ML-r2SCAN+rVV10 with HSE06 band edges gives a film of HfO₂(001) [Pbca] on cubic Rb₂O(111) a valence offset (film less substrate) of -4.8 eV. ML-r2SCAN+rVV10 with HSE06 band edges predicts that a film of cubic FeSi(100) on rhombohedral GeSb₂Te₄(0001) has a valence offset (film less substrate) of -0.5 eV. ML-r2SCAN and HSE06 gives Ba₂La(CO₃)₂F₃ (Pbcn, No. 60) an electronic permittivity of 2.7. ML-HSE06 with spin–orbit coupling gives the interface of Ge₀.₇₅Si₀.₂₅ with Al₀.₉₃₇₅Ga₀.₀₆₂₅As₀.₈₁₂₅Sb₀.₁₈₇₅, (001) orientation, at the in-plane lattice constant of GaAs (remark: this method failed a lab check) an electron barrier from the first layer into the second of 0.0 eV. ML-r2SCAN+rVV10 predicts that amorphous Al76Ni24 oxide (remark: a learned potential made the glass) has a formation energy of -2.9 eV/atom. ML-r2SCAN+rVV10 predicts that monolayer SnO on Pd(110) has a unrelaxed work of separation of 2.6 J/m². ML-r2SCAN+rVV10 with HSE06 band edges gives a tetragonal Mo₃B₂(100) contact to tetragonal HfO₂(100) (remark: this method failed a lab check) an electron barrier of 2.2 eV. ML-r2SCAN+rVV10 gives CsAl3Sb2Te2 (C2) a mean lattice thermal conductivity with one isotope of each element at 300 K by the Boltzmann equation in r2SCAN of 2.0 W/(m K). ML-r2SCAN+rVV10 with HSE06 band edges gives antisite niobium on the silver sublattice in Ag₃NbTe₄ (P4̄3m, No. 215) (remark: further charges may be stable) a transition level above valence band (+1/0) of 0.5 eV. ML-r2SCAN+rVV10 with HSE06 band edges predicts that a Cr(110) coating on CeO₂(110) (fluorite structure) has an electron barrier of 0.5 eV. ML-r2SCAN+rVV10, quasi-harmonic to first order predicts that Ta₅Nb₃V₉Cu₈W₁₅ (P4̄m2, No. 115) has a mean linear thermal expansion at 300 K by r2SCAN of 6 10⁻⁶/K. ML-r2SCAN+rVV10 with HSE06 band edges gives a cubic Sr₃SnO(110) contact to trigonal CaMg₂Sb₂(0001) (remark: this method failed a lab check) an electron barrier of 0.3 eV. ML-r2SCAN gives non-crystalline In₂O₃-ZnO-MgO (31.2 mol% ZnO and 12.5 mol% MgO, balance In₂O₃) (remark: a learned potential made the glass) a static dielectric constant of 15. ML-r2SCAN+rVV10 predicts that non-crystalline In₂O₃-P₂O₅ (41 mol% P₂O₅, balance In₂O₃) (remark: a learned potential made the glass) has a Young's modulus of 77 GPa. ML-r2SCAN, without spin-orbit coupling, over all directions predicts that Ba2HfSn6O16 (P21) has a mean electron effective mass of 0.4 m_e. ML-r2SCAN with HSE06 band edges predicts that nitrogen incorporated on the oxygen sublattice in yttrium oxide (C2/m, No. 12) (remark: further charges may be stable) has a transition level above valence band (0/-1) of 2.0 eV. ML-r2SCAN gives a Ti₃Sb/Si(001) stack an interface energy of 0.2 J/m². ML-DD-RSH-CAM with spin-orbit coupling gives BAlTe₃ (Cc, No. 9) an estimated band gap of 1.6 eV. ML-HSE06 with spin–orbit coupling predicts that the interface of Ga₀.₉₃₇₅In₀.₀₆₂₅Sb with AlSb₀.₈₁₂₅As₀.₁₈₇₅, (110) orientation, at the in-plane lattice constant of GaSb (remark: this method failed a lab check) has a hole barrier from the first layer into the second of 0.6 eV. ML-PBEsol gives Hf₉Zr₁₁N₁₄O₆ (Cmm2, No. 35) an estimated band gap of 0.0 eV. ML-r2SCAN gives Ac2In8SnPd (P-3m1) an estimated band gap of 0.0 eV. ML-r2SCAN gives ZnSnTeO₆ (P321, No. 150) an electronic permittivity of 4.1. ML-r2SCAN+rVV10 gives non-crystalline B₂O₃-SiO₂-P₂O₅ (26.1 mol% SiO₂ and 8.7 mol% P₂O₅, balance B₂O₃) (remark: a learned potential made the glass) a density of 2.0 g/cm³. ML-r2SCAN+rVV10 predicts that monoclinic Ta₂Se₃(101̄) on a trigonal Ta₂C(011̄1) substrate (remark: this method failed a lab check) has a work of separation of 1.3 J/m².